Crystal; Theory; Remark; Predicted Tauc bandgap Eg [eV]
non-crystalline Al45S16Se39; ML-r2SCAN with HSE06's shift; "a learned potential made the glass; this method failed a lab check"; 2.81
non-crystalline Al7Se66Te27; ML-r2SCAN with HSE06's shift; "a learned potential made the glass; this method failed a lab check"; 0.91
non-crystalline Si0.86Ti0.14O2; ML-r2SCAN with HSE06's shift; "a learned potential made the glass; this method failed a lab check"; 5.12
amorphous Lu oxynitride with 50% N; ML-r2SCAN with HSE06's shift; "a learned potential made the glass; this method failed a lab check"; 2.99
non-crystalline Hf0.78Y0.14Mg0.08O1.85; ML-r2SCAN with HSE06's shift; "a learned potential made the glass; this method failed a lab check"; 5.52
amorphous Zr25Sb31Se44; ML-r2SCAN with HSE06's shift; "a learned potential made the glass; this method failed a lab check"; 1.26
amorphous P14As4Se82; ML-r2SCAN with HSE06's shift; "a learned potential made the glass; this method failed a lab check"; 1.50
amorphous Zr61Si31Hf8 oxide; ML-r2SCAN with HSE06's shift; "a learned potential made the glass; this method failed a lab check"; 5.37
non-crystalline Al0.7Zr0.17Si0.13OxNy (N/(N+O) = 0.65); ML-r2SCAN with HSE06's shift; "a learned potential made the glass; this method failed a lab check"; 3.72
non-crystalline Hf0.79Mg0.13Ta0.08O1.91; ML-r2SCAN with HSE06's shift; "a learned potential made the glass; this method failed a lab check"; 5.23
amorphous Zn52As48 oxynitride with 16% N; ML-r2SCAN with HSE06's shift; "a learned potential made the glass; this method failed a lab check"; 3.34
amorphous Al80Sr16Si4 oxide; ML-r2SCAN with HSE06's shift; "a learned potential made the glass; this method failed a lab check"; 5.52
non-crystalline Al0.58Zr0.32La0.1O1.66; ML-r2SCAN with HSE06's shift; "a learned potential made the glass; this method failed a lab check"; 5.56
non-crystalline Bi0.5Ba0.22La0.2Zn0.08O1.35; ML-r2SCAN with HSE06's shift; "a learned potential made the glass; this method failed a lab check"; 3.18
amorphous Al72Si28 oxynitride with 15% N; ML-r2SCAN with HSE06's shift; "a learned potential made the glass; this method failed a lab check"; 5.46
glassy 77.2SiO₂-16.9CaO-5.8La₂O₃ (mol%); ML-r2SCAN with HSE06's shift; "a learned potential made the glass; this method failed a lab check"; 6.63
non-crystalline Ta0.61Sr0.2Zr0.14Si0.05O2.105; ML-r2SCAN with HSE06's shift; "a learned potential made the glass; this method failed a lab check"; 4.87
amorphous Si15Te85; ML-r2SCAN with HSE06's shift; "a learned potential made the glass; this method failed a lab check"; 0.71
amorphous Ga18Si25Sb15Te42; ML-r2SCAN with HSE06's shift; "a learned potential made the glass; this method failed a lab check"; 0.77
non-crystalline Se92Si8; ML-r2SCAN with HSE06's shift; "a learned potential made the glass; this method failed a lab check"; 1.54
non-crystalline As12Si17Te71; ML-r2SCAN with HSE06's shift; "a learned potential made the glass; this method failed a lab check"; 0.83
amorphous Zr73Al17Si10 oxide; ML-r2SCAN with HSE06's shift; "a learned potential made the glass; this method failed a lab check"; 5.25
non-crystalline Si0.56Al0.25Y0.19OxNy (N/(N+O) = 0.32); ML-r2SCAN with HSE06's shift; "a learned potential made the glass; this method failed a lab check"; 5.01
non-crystalline Ge18In43Se5Te34; ML-r2SCAN with HSE06's shift; "a learned potential made the glass; this method failed a lab check"; 0.32